Estimated by a model fitted to DFT

polar orthorhombic HfO2 (Pca21), Ti at a Hf site beside In replacing a Hf atom by ML-predicted HSE06 -> pair binding energy for a Fermi level at the host's own trapped hole's level 0.04 eV